ML estimates for known or invented materials.

According to ML-DFT-r2SCAN, Fe<sub>2</sub>Mn<sub>3</sub>H in C2/c has an unscreened plasma frequency ω<sub>p</sub> from the r²SCAN functional of 2.5 eV.
According to ML-DFT-r2SCAN, InCu<sub>7</sub> in Fm-3m has a B<sub>0</sub> of 142 GPa.
At the ML-r2SCAN+D4, from the Fermi surface level, TaHf in P4/nmm shows an average Drude plasma frequency of 5.6 eV.
At the ML-r2SCAN+D3 level, amorphous Ge18Te74Se8 (remark: a learned potential made the glass) shows a form. energy of 0.1 eV/atom.
According to ML-DFT-r2SCAN, Cu and In on each other's sites in CuInMn4Se8 in F-43m (charge: 0) has an antisite pair formation energy (nearby sites) of 0.3 eV.
According to ML-HSE06 with spin–orbit coupling, the junction between AlAsP (P content 18.75%) and InAlAs (In content 37.5%), pseudomorphic on GaP<sub>0.375</sub>Sb<sub>0.625</sub>(001) (remark: this method failed a lab check) has a valence band step from In<sub>0.375</sub>Al<sub>0.625</sub>As to AlAs<sub>0.8125</sub>P<sub>0.1875</sub> of -0.1 eV.
At the ML-DFT-r2SCAN level, NbTiScGeO<sub>8</sub> in I-4m2 shows a static k value of 35.
According to an ML model of a dielectric-dependent hybrid with spin–orbit coupling, the junction between Ba<sub>0.5</sub>Sr<sub>0.5</sub>Zr<sub>0.5</sub>Ti<sub>0.5</sub>O<sub>3</sub> and LaScO<sub>3</sub>, pseudomorphic on KNbO<sub>3</sub>(001) (remark: this method failed a lab check) has a valence band step from LaScO<sub>3</sub> to Ba<sub>0.5</sub>Sr<sub>0.5</sub>Zr<sub>0.5</sub>Ti<sub>0.5</sub>O<sub>3</sub> of -0.2 eV.
According to ML-r2SCAN+rVV10, SrAsSe<sub>2</sub>F in P-1 has a shear elastic modulus of 15 GPa.
According to ML-r2SCAN+rVV10 with HSE06 band edges, the Mg<sub>3</sub>Sb<sub>2</sub>(0001) [P-3m1]/ZnTe(110) [F-43m] interface has a valence band step from ZnTe to Mg<sub>3</sub>Sb<sub>2</sub> of 0.7 eV.
According to ML-DFT-r2SCAN, Ga<sub>4</sub>Co<sub>8</sub>Fe<sub>3</sub>Be in R-3m has a Drude plasma frequency of 4.6 eV.
According to ML-r2SCAN+rVV10, monolayer antimonene on NiAl(110) has a rigid work of separation of 1.1 J/m2.
According to ML-DFT-HSE06, AgTiP2Se7 in P21 has an ε<sub>inf</sub> of 7.3.
According to ML-r2SCAN with hybrid band edges, amorphous Hf<sub>0.7</sub>Si<sub>0.3</sub>O<sub>2</sub> on top of monolayer MoS<sub>2</sub> (remark: a learned potential made the glass; this method failed a lab check) has a conduction band discontinuity (barrier for electrons) of 2.4 eV.
According to ML-r2SCAN+rVV10, Sn<sub>2</sub>Se<sub>3</sub> in Pnma has a mean κ<sub>lat</sub> at 300 K with no phonon–isotope scattering (r2SCAN phonon BTE) of 1.3 W m⁻¹ K⁻¹.
At the ML-DFT-r2SCAN level, amorphous ZrO<sub>2</sub> with a crystalline WZrN<sub>2</sub> overlayer (remark: a learned potential made the glass) shows an unrelaxed work of adhesion of 1.7 J/m2.
According to ML-DFT-r2SCAN, amorphous Si60H33O7 at 2.170 g/cm³ (remark: a learned potential made the glass) has a static dielectric constant of 11.
At the ML-DFT-r2SCAN level, the Y<sub>2</sub>TeO<sub>6</sub>(0001) surface in P321 shows an ionization energy of 6.0 eV.
At the ML-DFT-r2SCAN level, the (11-1) surface of K3CaSbO5 in P-1 shows a surface energy per unit area of 0.5 J/m2.
At the ML-r2SCAN+rVV10 with HSE06 band edges level, the KBr(100) [Fm-3m]/FeSe<sub>2</sub>(010) [Pnnm] interface shows a valence band step from FeSe<sub>2</sub> to KBr of -2.1 eV.
At the ML-DFT-HSE06 level, HgGa<sub>2</sub>Zn<sub>2</sub>S<sub>2</sub>O<sub>4</sub> in P2<sub>1</sub> shows an estimated band gap of 2.4 eV.
According to ML-DFT-r2SCAN, a HfNi<sub>2</sub>Si<sub>2</sub> contact to β-Ga<sub>2</sub>O<sub>3</sub>(-201) has a specific interfacial energy of -1.2 J/m2.
At the ML-HSE06, on the structure from r2SCAN level, Li<sub>8</sub>Na<sub>2</sub>O<sub>5</sub> in C2/m shows an electronic contribution to the relative permittivity at the HSE06 level of 2.6.
According to ML-r2SCAN with HSE06 band edges, a Ni<sub>2</sub>Si contact to GaN(0001) (remark: this method failed a lab check) has an n-SBH of 1.1 eV.